crystal & symmetry & case & method & remark & result \\
\hline
monoclinic Y₂ZnRhO₆ & P2₁/c, #14 & rhodium–zinc anti-site defect pair, charge: 0 & ML-r²SCAN & - & swap energy ΔE_swap for two nearby atoms 0.59 eV \\
Ge₀.₂As₀.₃₆Te₀.₃₃Se₀.₁₁ glass & - & - & ML-HSE06 & a learned potential made the glass & estimated bandgap energy with band tails omitted 1.50 eV \\
cubic Y₂MgS₄ & Fd-3m, #227 & at 300 K & ML-r²SCAN & - & lattice thermal conductivity without isotope scattering 8.5 W m⁻¹ K⁻¹ \\
(0001) rhombohedral Y₂Mn₃Sb surface & R-3m, #166 & - & ML-r²SCAN & - & surface energy per unit area 1.15 J m⁻² \\
(110) cubic PaRu₂Bi surface & Fm-3m, #225 & - & ML-r2SCAN+rVV10 & - & surface energy per unit area 1.24 J m⁻² \\
monoclinic CaAlO(AsO₄) & C2/c, #15 & - & ML-HSE06 & - & clamped-ion dielectric permittivity ε(∞) 3.10 \\
monoclinic La₆NpAlRh₃S₅ & C2, #5 & - & ML-r²SCAN & - & plasma frequency 1.48 eV \\
orthorhombic ZnBe₃Te₄ & Pmn2₁, #31 & - & ML-r²SCAN & without LO-TO splitting & highest optical phonon frequency at Γ 502 cm⁻¹ \\
monoclinic ordered BaSnSb₀.₅P₁.₅ & C2, #5 & - & ML-r2SCANh & - & clamped-ion dielectric permittivity ε(∞) 9.6 \\
interface between crystalline V₃Ru and a-Al₂O₃ & - & - & ML-r²SCAN & a learned potential made the glass; this method failed a lab check & Φm,eff 4.13 eV \\
monoclinic ordered V₃Sb₀.₂P₁₂.₈ & C2, #5 & point defect C_P & ML-r2SCAN with HSE06 band edges & further charges may be stable & (0/−) acceptor level above the valence band 0.31 eV \\
(20-25) rhombohedral Mg₂Ge₃O₈ surface & R-3m, #166 & from the bulk band edges & ML-r²SCAN & - & VBM depth below vacuum 7.93 eV \\
Yb₃Si₅/InGaAs₂(110) interface & - & - & ML-r²SCAN & - & interface energy per unit area 0.11 J m⁻² \\
Fm-3m TaC(100) on Fm-3m K2O(111), fit 3 & - & - & ML-r2SCAN+rVV10 & this method failed a lab check & ideal work of separation (W_sep) 0.39 J m⁻² \\
Bi4SnTe7 & P-3m1 & - & ML-r²SCAN & - & estimated band gap Eg 0.71 eV \\
tetragonal BeGeAs₂ & I-42d, #122 & point defect Be_Ge & ML-r2SCAN with HSE06 band edges & further charges may be stable & (0/−) acceptor level above the valence band 0.03 eV \\
HfGa₃/O-terminated diamond(001) interface & - & - & ML-r2SCAN with HSE06 band edges & this method failed a lab check & ΦBn 2.97 eV \\
rhombohedral InMg₂FeTi₂(PO₄)₆ & R3, #146 & - & ML-r2SCAN+U & - & estimated band gap Eg 2.97 eV \\
orthorhombic zinc germanium dinitride & Pna2₁, #33 & neutral point defect Vac_Ge, Ge-rich & ML-r²SCAN & - & defect formation energy 7.46 eV \\
interface of GaP₀.₅₆₂₅As₀.₄₃₇₅ with Ga₀.₃₁₂₅Al₀.₆₈₇₅As, coherently strained to (001)-oriented In₀.₀₆₂₅Al₀.₉₃₇₅P & - & - & ML-HSE06+SOC & this method failed a lab check & valence-band edge of the first layer above that of the second layer 0.04 eV \\
Ta₀.₆₆Sc₀.₂₄Hf₀.₁O₂.₂₁ glass & - & - & ML-r2SCAN with HSE06's shift & a learned potential made the glass; this method failed a lab check & estimated band gap energy by the Tauc method 4.78 eV \\
trigonal silver(I) sulfite & P3₁, #144 & - & ML-HSE06 & - & clamped-ion dielectric permittivity ε(∞) 3.74 \\
I41/amd YSi2(001) on P63/mmc AgAlO2(10-10) & - & - & ML-r2SCAN+rVV10 with HSE06 band edges & this method failed a lab check & ΦBn 0.70 eV \\
In₀.₂₈S₀.₇₂ glass & - & - & ML-r2SCAN+rVV10 & a learned potential made the glass & energy of formation ΔEf -0.40 eV atom⁻¹ \\
amorphous SiO2/HfO2 with an oxide layer of 75% Ac and 25% Ag & - & - & ML-r²SCAN & a learned potential made the glass; this method failed a lab check; the HfO2 is largely crystalline & ΔVT -0.802 V \\
tetragonal BeGaSiBN₄ & I-4, #82 & migration of the Ga vacancy, ion charge: 2, path: the easiest & ML-r2SCAN on a learned potential's paths & - & activation barrier for hopping 2.32 eV \\
Al₀.₆₄Ge₀.₁₄Si₀.₁₃La₀.₀₉O₁.₆₃₅ glass & - & - & ML-r2SCAN+rVV10 & a learned potential made the glass & energy of formation ΔEf -3.01 eV atom⁻¹ \\
(110) orthorhombic Ta₃MnGe₃Ru₈Pt surface & Cmce, #64 & - & ML-r²SCAN & - & electron work function 4.56 eV \\
TaC(100)/1L WSe₂ & - & - & ML-r2SCAN+rVV10 with HSE06 band edges & this method failed a lab check & ΦBn 0.33 eV \\
VN(100)/1L PtSe₂ & - & - & ML-r2SCAN+rVV10 & - & ideal work of separation (unrelaxed) 0.81 J m⁻² \\
interface of Ge with Ga₀.₇₅In₀.₂₅As, coherently strained to (110)-oriented GaAs & - & - & ML-HSE06+SOC & this method failed a lab check & valence-band edge of the first layer above that of the second layer 0.43 eV \\
(10-10) hexagonal Ca₃RhN₃ surface & P6₃/m, #176 & - & ML-r²SCAN & - & surface energy per unit area 0.89 J m⁻² \\